Machine-learning estimates for known or invented materials (not first-principles results)

Calculations on 78.5SnO₂·10.5In₂O₃·11SiO₂ glass with ML-r2SCAN with HSE06's shift (remark: a learned potential made the glass; this method failed a lab check) yield a refractive index at 633 nm of 2.03.